Calculated results with some random noise added

A complex of carbon at an oxygen site and a hydrogen interstitial in polar orthorhombic HfO2 (space group Pca21) was studied in approximate HSE06, where its ε(+3/+1) above the valence band maximum equals 1.98 eV. Within approximate HSE06, a complex of Ga at an Al site and a Si atom occupying an Al site in θ-Al2O3 is found to have a stabilization energy of the pair in Ga_Al(0) + Si_Al(-1) → Ga_Al–Si_Al(-1) of 0.83 eV. A vacancy on the In site in bixbyite In2O3 was studied in approximate HSE06, where its 0/-3 level relative to the VBM equals 2.14 eV. Sc on Si's site next to interstitial C in 4H-SiC was studied in approximate HSE06, where its 0/-1 thermodynamic level below the CBM equals 0.94 eV. Within approximate r2SCAN, vacancy-assisted Pd on Zr sites (with V_Zr) in rock-salt ZrN is found to have an energy barrier for diffusion (excluding formation) (in all three dimensions) of 2.92 eV. Within approximate HSE06, Be on B's site next to interstitial H in hexagonal BN is found to have a ε(0/-2) measured down from the conduction band edge of 1.18 eV. Scandium substituting for zirconium beside substitutional aluminum on the zirconium sublattice in monoclinic ZrO2 was studied in approximate HSE06, where its fixed-charge binding energy (q = -2) equals 0.44 eV. Within approximate HSE06, a F atom occupying an O site next to F on the O site in HfSiO4 (space group I41/amd) (remark: the host may rearrange around F_O–F_O(-2); the host may rearrange around F_O(-1)) is found to have a binding energy (positive if they attract) (F_O(-1) + F_O(-1) → F_O–F_O(-2)) of -0.7 eV.